Task: estimate the ML-r²SCAN result for a neutral vacancy on the O sublattice in magnesium aluminum oxide MgAlO4 (space group #13) (in the oxygen-rich limit).
Answer: defect formation enthalpy ΔHf 0.3 eV

Q: What does ML-r²SCAN give for a neutral vacancy on the C sublattice in B4CO4 (space group #36) (in the carbon-rich limit)?
A: The defect formation enthalpy ΔHf is 5.3 eV.